These calculated values have been blurred a little, so none is exact

[approximate HSE06] cubic ZnS, Na_Zn-V_Zn pair (remark: the host may rearrange around Na_Zn–v_Zn(0); Na_Zn–v_Zn can rearrange into a lower defect; the host may rearrange around v_Zn(+1)): binding energy for Na_Zn(-1) + v_Zn(+1) → Na_Zn–v_Zn(0) = 1.53 eV
[approximate HSE06] 4H-SiC, Al on the Si sublattice in the first coordination shell of Mg on the Si sublattice: 0/-1 charge-state transition energy above the VBM = 0.89 eV
[approximate HSE06] zinc-blende GaAs, N replacing an As atom paired with Si replacing a Ga atom: ε(+1/-1) − E_V = 1.1 eV
[approximate HSE06] HfZrO4 (Pc), Sr on Hf's site next to Sr on Hf's site, an ordered alloy (remark: the host may rearrange around Sr_Hf–Sr_Hf(+1); a lower state of Sr_Hf–Sr_Hf(+1) may be missing; the host may rearrange around Sr_Hf(+1)): energy released by the reaction Sr_Hf(0) + Sr_Hf(+1) → Sr_Hf–Sr_Hf(+1) = 0.95 eV
[approximate HSE06] crystalline InGaZnO4, with Ga and Zn ordered in rows, substitutional Sn on the In site directly beside a vacancy on the In sublattice: complex binding energy, Sn_In(+1) + v_In(-3) → Sn_In–v_In(-2) = 0.79 eV
[approximate HSE06] bulk hexagonal BN, N replacing a B atom next to Si replacing a B atom (remark: the host may rearrange around N_B–Si_B(0)): reaction energy gain for N_B(0) + Si_B(0) → N_B–Si_B(0) = 1.13 eV
[approximate HSE06] α-Al2O3, C replacing an O atom next to Cl in place of one O atom: binding energy (positive if they attract) (between neutral defects) = 5.13 eV
[approximate HSE06] wurtzite ZnO, complex of In occupying one Zn site and a vacancy on the Zn sublattice at nearest-neighbour separation: binding energy (positive if they attract) (In_Zn(+1) + v_Zn(-2) → In_Zn–v_Zn(-1)) = 1.44 eV
[approximate HSE06] ZnTe (F-43m), P_Te-V_Zn pair (remark: the host may rearrange around P_Te–v_Zn(+1); P_Te–v_Zn can rearrange into a lower defect): transition level for +1/-1 relative to the VBM = 0.87 eV
[approximate HSE06] cubic Sc2O3, Mg on Sc's site next to N on O's site (remark: Mg_Sc–N_O(+4) can rearrange into a lower defect; the host may rearrange around Mg_Sc–N_O(+4)): binding energy (positive if they attract) (Mg_Sc(0) + N_O(+4) → Mg_Sc–N_O(+4)) = 1.66 eV
[approximate HSE06] β-Si3N4, nearest-neighbor pair of a Mg_Si substitution and a Ge_Si substitution (remark: the host may rearrange around Ge_Si–Mg_Si(+1)): distance of the +1/0 level below the conduction band = 5.45 eV
[approximate HSE06] polar orthorhombic HfO2, first-neighbour pair formed by Mg at a site normally held by Hf and the H_i defect (remark: the host may rearrange around Mg_Hf–H_i(+1)): distance of the +1/-1 level below the conduction band = 4.97 eV